Machine-learning estimates for possibly hypothetical materials:

When InCo13Cu3Sn2Ru in P-6m2 is calculated with ML-r2SCAN, the magnetic polarization J is 1.038 T. We ran ML-r2SCAN+U on BaO10V4 in P-1, No. 2 and found that its magnetic polarization J is 0.116 T.